Estimated by a model fitted to DFT

bixbyite In2O3, nearest-neighbour pair of one Ga atom in place of a host In atom and a single O vacancy
functional: ML-estimated HSE06
binding energy (positive if they attract) (Fermi level at the conduction band's bottom): 0.41 eV

wurtzite AlN, interstitial C next to interstitial Cl
functional: surrogate HSE06
binding energy, neutral complex from neutral partners: 1.9 eV

α-Al2O3, complex of substitutional F on the O site and Be on the Al sublattice at nearest-neighbour separation
functional: ML-estimated HSE06
remark: shallow levels aren't counted
ε(+2/+1) above the valence band maximum: 0.39 eV

wurtzite ZnO in P63mc, complex of iron in place of one zinc atom and silicon in place of one oxygen atom
functional: ML-estimated HSE06
binding energy, neutral complex from neutral partners: 0.72 eV